These calculated values have been blurred a little, so none is exact

formula	symmetry	system	theory	complex binding energy (positive if bound) for Zr_Hf^{0} + Cu_i^{2+} ⇌ (Zr_Hf–Cu_i)^{2+} [eV]
monoclinic hafnium dioxide	P2_1/c, #14	interstitial copper atom neighboring zirconium at the hafnium position (Cu_i–Zr_Hf)	approximate HSE06 hybrid DFT	-0.42